Neural-network predictions for known or invented materials.

According to an ML model of a dielectric-dependent hybrid + spin-orbit coupling, PbHfO3/Ba0.5Sr0.5TiO3 on Ba0.5Sr0.5Hf0.25Ti0.75O3(001) (remark: this method failed a lab check) has a valence band offset (PbHfO<sub>3</sub> relative to Ba<sub>0.5</sub>Sr<sub>0.5</sub>TiO<sub>3</sub>) of 0.50 eV.